# Approximate values from a learned model for materials that may not exist (not calculations)

## largely disordered Lu/a-Al2O3, interfacial oxygen 2 nm⁻²
ML-r2SCAN results
remark: a learned potential made the glass; this method failed a lab check
effective work function: 3.3 eV

## Ag3Sn/a-Al2O3
ML-r2SCAN results
remark: a learned potential made the glass; this method failed a lab check
effective work function: 4.2 eV

## Au3Ti on amorphous SiO2
ML-r2SCAN results
remark: a learned potential made the glass; this method failed a lab check
effective work function: 4.3 eV

## crystalline HfV/a-Al2O3, interfacial oxygen 2 nm⁻²
ML-r2SCAN results
remark: a learned potential made the glass; this method failed a lab check
effective work function: 3.5 eV